Values estimated by a neural network for real and hypothetical materials

| compound | space group | theory | remark | result |
|---|---|---|---|---|
| Sr2Al2S5 | P1 | ML-r²SCAN and r²SCAN+rVV10 | - | static dielectric constant 10.2 |
| In0.1875Al0.6875Ga0.125N/In0.375Al0.625N heterojunction on GaN(0001) | - | ML-HSE06 + spin-orbit coupling | this method failed a lab check | conduction band discontinuity ΔE_c (positive if higher in In0.375Al0.625N) -0.63 eV |
| Y5W4Zn | P4/mmm | ML-r2SCAN meta-GGA | - | plasma frequency 3.79 eV |
| In0.0625Ga0.9375Sb/GaSb on InAs(001) | - | ML-HSE06 + spin-orbit coupling | this method failed a lab check | valence band discontinuity ΔE_v (positive if higher in In0.0625Ga0.9375Sb) 0.03 eV |
| film of tetragonal LaCuOS(001) on tetragonal Pb2ZrTiO6(110) [perovskite (100)] | - | ML-r²SCAN+rVV10 | this method failed a lab check | work of interfacial separation 1.46 J/m² |
| C24H30B4NiO2 | P-1 | ML-HSE06 hybrid DFT | - | estimated electronic band gap 3.30 eV |
| a-Pr0.9Ga0.1O1.09N0.27/Si interface | - | ML-r²SCAN with hybrid band edges | a learned potential made the glass; this method failed a lab check; 4f levels left out | electron tunneling barrier 1.08 eV |
| KNbO3/SrZrO3 heterojunction on SrSnO3(001) | - | an ML model of a dielectric-dependent hybrid + spin-orbit coupling | this method failed a lab check | valence band discontinuity ΔE_v (positive if higher in KNbO3) 0.64 eV |